Surrogate-model predictions

We ran estimated HSE06 on the Cu_Si-V_Si pair carrying total charge 0 in SiC (P63mc) (4H) and found that its migration barrier is 4.4 eV.
We ran estimated HSE06 on W(i) carrying total charge +1 in bixbyite In2O3 and found that its migration enthalpy is 1.53 eV.
When Ag migration by the vacancy mechanism in TaC (Fm-3m) (rock-salt, on C's site, paired with a vacancy of C) is calculated with surrogate r2SCAN, the hopping barrier for long-range diffusion is 4.24 eV.
When the 0 state of mobile interstitial Mg in Al2O3 (C2/m) (θ-phase) is calculated with surrogate r2SCAN, the migration barrier is 0.6 eV.
We ran ML-estimated r2SCAN on migration of interstitial Al in TiO2 (I41/amd) (anatase, charge +1) and found that its migration barrier is 1.31 eV.
When vacancy-assisted Nb on C sites (with V_C) in TiC (Fm-3m) (rock-salt) is calculated with ML-estimated r2SCAN, the diffusion barrier is 5.22 eV.
We ran estimated r2SCAN on the 0 state of diffusing Mo interstitials in cuprite Cu2O and found that its migration barrier is 1.06 eV.
We ran surrogate r2SCAN on Ge(i)^-2 in rhombohedral LiTaO3 and found that its hopping barrier for long-range diffusion is 0.93 eV.
We ran estimated r2SCAN on Be(i), q = +2 in WSe2 (P63/mmc) (bulk 2H) and found that its long-range migration barrier is 0.74 eV.
We ran surrogate r2SCAN on fluorine migration by the vacancy mechanism in SrTiO3 (I4/mcm) (tetragonal, on O's site, paired with a vacancy of O, charge +3) and found that its rate-limiting migration barrier is 0.67 eV.
When the 0 state of Pd_Si–V_Si pair in Si (diamond-cubic) is calculated with surrogate r2SCAN, the kinetic barrier to long-range diffusion is 1.12 eV.
When Ge interstitial, q = 0 in CaF2 (fluorite-type) is calculated with ML-estimated r2SCAN, the migration enthalpy is 0.79 eV.
When vanadium interstitial migration in orthorhombic Si2N2O (3+ charge state) is calculated with ML-hybrid DFT (HSE06), the migration barrier is 0.9 eV.
We ran ML-predicted HSE06 on the +2 state of Mo_i in InP (zinc-blende) and found that its kinetic barrier to long-range diffusion is 1.31 eV.
We ran estimated r2SCAN on Pd_int carrying total charge +1 in HfSiO4 (zircon-type) and found that its long-range migration barrier is 0.4 eV.
When Zr migration by the vacancy mechanism in ZnSe (F-43m) (zinc-blende, on Zn's site, paired with a vacancy of Zn, charge -2) is calculated with ML-estimated HSE06, the migration energy is 1.72 eV.
When interstitial yttrium diffusion in Ge (Fd-3m) (diamond-cubic, charge +3) is calculated with ML-estimated HSE06, the long-range migration barrier is 1.41 eV.
When Sn migration by the interstitial mechanism in ZnTe (F-43m) (zinc-blende, charge 0) is calculated with surrogate r2SCAN, the migration barrier is 0.74 eV.
We ran surrogate r2SCAN on interstitially diffusing Ni in the +2 charge state in GaSb (zinc-blende) and found that its kinetic barrier to long-range diffusion is 0.71 eV.
We ran ML-estimated r2SCAN on Cr_i^+1 in C (diamond-cubic) and found that its rate-limiting migration barrier is 1.92 eV.
We ran estimated r2SCAN on interstitial In carrying total charge +3 in ZrO2 (tetragonal) and found that its migration barrier is 2.11 eV.
We ran surrogate HSE06 on W on interstitial sites, q = +3 in HfO2 (Pca21) (polar orthorhombic) and found that its migration enthalpy is 3.1 eV.
We ran ML-r2SCAN on Pd on the Si site paired with a Si vacancy in TiSi2 (C54) and found that its hopping barrier for long-range diffusion is 1.19 eV.
We ran ML-r2SCAN on Be(Mo) diffusing via V(Mo) in Mo (Im-3m) (bcc) and found that its diffusion barrier is 1.31 eV.